## CeZrTe2O10 in Pmma
ML-r²SCAN results
CB1–CB2 separation: 0.02 eV